| formula | space group | system | method | result |
|---|---|---|---|---|
| TlSrSb3Hf2O13 | P-31m | temperature: 300 | ML-r2SCAN+rVV10 | isotopically pure average lattice thermal conductivity at room temperature (r2SCAN, BTE) 3 W/mK |
| Sr2CeCu2S5 | Immm | at 300 K | ML-DFT (r2SCAN) | lattice thermal conductivity κ_pure of isotopically pure material 2.1 W/mK |
| Mg2Ga2O5 | P-3m1 | at 300 K | ML-DFT (r2SCAN) | lattice thermal conductivity κ_pure of isotopically pure material 19 W/mK |
| YCr4Bi3O16F4 | C2/m, No. 12 | at 300 K | ML-r2SCAN+U | lattice thermal conductivity κ_pure of isotopically pure material 1.0 W/mK |
| Ba6Al2Pd2S4O9 | Imm2, No. 44 | at 300 K | ML-DFT (r2SCAN) | lattice thermal conductivity κ_pure of isotopically pure material 1.5 W/mK |
| AgIn4AsS8 | R3m, No. 160 | at 300 K | ML-r2SCAN+rVV10 | lattice thermal conductivity κ_pure of isotopically pure material 1.5 W/mK |
| Ti3TeO8 | P2_1, No. 4 | - | ML-DFT (r2SCAN) | isotopically pure average lattice thermal conductivity at room temperature (r2SCAN, BTE) 2.8 W/mK |
| caesium tantalate | P4mm, No. 99 | at 300 K | ML-DFT (r2SCAN) | lattice thermal conductivity κ_pure of isotopically pure material 5 W/mK |
| calcium tantalum oxynitride | Pmc2_1, No. 26 | at 300 K | ML-DFT (r2SCAN) | lattice thermal conductivity κ_pure of isotopically pure material 4 W/mK |
| Rb2Mn3S4 | Ibam | at 300 K | ML-r2SCAN+rVV10 | lattice thermal conductivity κ_pure of isotopically pure material 1.9 W/mK |
| BaPr2ZnO5 | I4/mcm, No. 140 | at 300 K | ML-DFT (r2SCAN) | lattice thermal conductivity κ_pure of isotopically pure material 2.9 W/mK |
| Ge2TaO6 | R-3, No. 148 | - | ML-DFT (r2SCAN) | isotopically pure average lattice thermal conductivity at room temperature (r2SCAN, BTE) 7 W/mK |
| TlC3ON3 | Cmc2_1, No. 36 | at 300 K | ML-r2SCAN+U | lattice thermal conductivity κ_pure of isotopically pure material 0.7 W/mK |
| CaCd2ZnSb4 | P-1, No. 2 | temperature: 300 | ML-DFT (r2SCAN) | isotopically pure average lattice thermal conductivity at room temperature (r2SCAN, BTE) 0.9 W/mK |
| Pb2Sc2O5 | Ima2, No. 46 | temperature: 300 | ML-DFT (r2SCAN) | isotopically pure average lattice thermal conductivity at room temperature (r2SCAN, BTE) 1.8 W/mK |
| ZnIn2SnP4 | C2 | temperature: 300 | ML-r2SCAN+rVV10 | isotopically pure average lattice thermal conductivity at room temperature (r2SCAN, BTE) 35 W/mK |
| Mg8WO4(SO4)7 | Cm, No. 8 | at 300 K | ML-DFT (r2SCAN) | lattice thermal conductivity κ_pure of isotopically pure material 1.6 W/mK |
| MgCd2As2 | I4_1/acd, No. 142 | temperature: 300 | ML-r2SCAN+rVV10 | isotopically pure average lattice thermal conductivity at room temperature (r2SCAN, BTE) 0.8 W/mK |
| MgZnGe2As4 | I-4, No. 82 | - | ML-r2SCAN+rVV10 | isotopically pure average lattice thermal conductivity at room temperature (r2SCAN, BTE) 15 W/mK |
| LaPO4 | R-3m | at 300 K | ML-DFT (r2SCAN) | lattice thermal conductivity κ_pure of isotopically pure material 5 W/mK |
| RaBa2Sn3Te3O18 | P312, No. 149 | temperature: 300 | ML-DFT (r2SCAN) | isotopically pure average lattice thermal conductivity at room temperature (r2SCAN, BTE) 5 W/mK |
| NpOCl4 | I4/m, No. 87 | at 300 K | ML-r2SCAN+rVV10 | lattice thermal conductivity κ_pure of isotopically pure material 1.8 W/mK |
| K2Ti(IO3)6 | R-3, No. 148 | at 300 K | ML-DFT (r2SCAN) | lattice thermal conductivity κ_pure of isotopically pure material 1.2 W/mK |
| BaCa2SnTe2Pb | P-1, No. 2 | temperature: 300 | ML-DFT (r2SCAN) | isotopically pure average lattice thermal conductivity at room temperature (r2SCAN, BTE) 1.0 W/mK |